Properties predicted by machine learning for materials that may not exist.

| formula | space group | theory | result |
|---|---|---|---|
| VO5P | P4/n, no. 85 | ML-GW (G0W0 from r²SCAN) | predicted min. direct gap (incl. SOC) 3.95 eV |
| Al3AuCa3 | C2/m, no. 12 | ML-r2SCAN | shear-wave speed c_s 2.39 km s⁻¹ |
| SnDyO4Cl | C2/m, no. 12 | ML-r2SCAN | electron-polaron binding energy E_b 129 meV |
| Os3Ga2As5 | I4/mmm | ML-r2SCAN | wavelength of the reflectance dip 590 nm |